Estimates for ideal, clean interfaces

We ran ML-predicted r2SCAN+rVV10 on calcium fluoride (111) covered by titanium ditelluride (0001) (remark: this method failed a lab check: work of separation) and found that its work of separation is 0.27 J/m².

We ran ML-predicted r2SCAN+rVV10 on tungsten disilicide (101) covered by tantalum disulfide (0001) and found that its work of separation is 1.08 J/m².

We ran ML-predicted r2SCAN+rVV10 on yttrium diboride (10-11) covered by VIr3(111) and found that its work of separation is 4.06 J/m².

When CaZnF4(001) covered by Ba3GeO(010) is calculated with ML-predicted r2SCAN+rVV10, the work of separation is 1.03 J/m².

When a lithium(110)/B-ended aluminium diboride-type scandium diboride (0001) stack is calculated with ML-predicted r2SCAN+rVV10 (remark: this method has passed no lab check, and failed one on pairs that react), the work of separation is 4.22 J/m².

We ran ML-predicted r2SCAN+rVV10 on an aluminum(001)/hafnium oxide (101) (tetragonal zirconia type) stack (remark: this method failed a lab check: a work of adhesion's change between two substrates) and found that its work of separation is 0.84 J/m².

We ran ML-predicted r2SCAN+rVV10 on sodium magnesium fluoride (010) covered by Rb2PtC2(10-10) and found that its work of separation is 0.33 J/m².

When Pm-3m HoTl(110) on Pm-3m LuPd(110) is calculated with ML-predicted r2SCAN+rVV10, the work of separation is 2.11 J/m².

We ran ML-predicted r2SCAN+rVV10 on lanthanum oxyselenide (01-11) covered by hafnium tritelluride (001) (remark: this method failed a lab check: work of separation) and found that its work of separation is 0.55 J/m².

When I4/mcm SrS2(001) on Fm-3m Na2Te(111) is calculated with ML-predicted r2SCAN+rVV10, the work of separation is 0.28 J/m².

When scandium monotelluride (10-13) covered by cobalt aluminide (110) is calculated with ML-predicted r2SCAN+rVV10, the work of separation is 2.36 J/m².

When magnesium(0001) covered by cobalt distannide (100) is calculated with ML-predicted r2SCAN+rVV10, the work of separation is 1.52 J/m².

When indium arsenide (110) covered by praseodymium nitride (100) is calculated with ML-predicted r2SCAN+rVV10, the work of separation is 0.64 J/m².

When Ag2ZnSiS4(010) covered by LaMg(100) is calculated with ML-predicted r2SCAN+rVV10 (remark: this method failed a lab check: work of separation), the work of separation is 1.85 J/m².

When I4/mmm Pt2Si(112) on Immm Nb3B4(001) is calculated with ML-predicted r2SCAN+rVV10, the work of separation is 3.82 J/m².

When a cerium(001)/orthorhombic perovskite-type lanthanum scandate (001) stack is calculated with ML-predicted r2SCAN+rVV10 (remark: this method failed a lab check: a work of adhesion's change between two substrates), the work of separation is 1.71 J/m².

When cesium lead chloride (110) covered by sodium lutetium sulfide (10-14) is calculated with ML-predicted r2SCAN+rVV10, the work of separation is 0.41 J/m².

We ran ML-predicted r2SCAN+rVV10 on cadmium diphosphide (100) covered by niobium(100) (remark: this method failed a lab check: work of separation) and found that its work of separation is 3.06 J/m².

When dysprosium oxytelluride (101) covered by Ti2AlN(0001) is calculated with ML-predicted r2SCAN+rVV10 (remark: this method failed a lab check: work of separation), the work of separation is 2.28 J/m².

When rubidium iodide (100) covered by tantalum carbide (100) is calculated with ML-predicted r2SCAN+rVV10 (remark: this method failed a lab check: work of separation), the work of separation is 0.38 J/m².

We ran ML-predicted r2SCAN+rVV10 on bismuth niobate (010) covered by Zn2PN3(100) and found that its work of separation is 0.88 J/m².

We ran ML-predicted r2SCAN+rVV10 on TbMg(100) covered by Y3Ge5(011) and found that its work of separation is 2.3 J/m².

We ran ML-predicted r2SCAN+rVV10 on an aluminum(111)/scheelite-type barium tungstate (001) stack (remark: this method failed a lab check: a work of adhesion's change between two substrates) and found that its work of separation is 0.58 J/m².

We ran ML-predicted r2SCAN+rVV10 on PrSF(001) covered by tetragonal zirconia(001) and found that its work of separation is 0.82 J/m².

When LaGa2(10-11) covered by Ta2Ni(101) is calculated with ML-predicted r2SCAN+rVV10, the work of separation is 3.15 J/m².

We ran ML-predicted r2SCAN+rVV10 on Pm-3m TmMg(110) on Fm-3m AcH2(110) and found that its work of separation is 1.56 J/m².

We ran ML-predicted r2SCAN+rVV10 on rubidium sulfide (110) covered by zirconium diboride (0001) (remark: this method failed a lab check: work of separation) and found that its work of separation is 1.15 J/m².

When Ni3Sn4(20-1) covered by gold(110) is calculated with ML-predicted r2SCAN+rVV10, the work of separation is 2.21 J/m².

We ran ML-predicted r2SCAN+rVV10 on an iridium(001)/Ti-ended 211 MAX-type Ti2SC(0001) stack (remark: this method has passed no lab check, and failed one on pairs that react) and found that its work of separation is 6.68 J/m².

We ran ML-predicted r2SCAN+rVV10 on thorium(IV) nitride (0001) covered by tantalum trisulfide (10-1) (remark: this method failed a lab check: work of separation) and found that its work of separation is 0.61 J/m².

When P-6m2 ZrTe(10-10) on Pbca ZnSb(010) is calculated with ML-predicted r2SCAN+rVV10 (remark: this method failed a lab check: work of separation), the work of separation is 0.3 J/m².

We ran ML-predicted r2SCAN+rVV10 on niobium-tin(100) covered by NdPt2(110) and found that its work of separation is 3.85 J/m².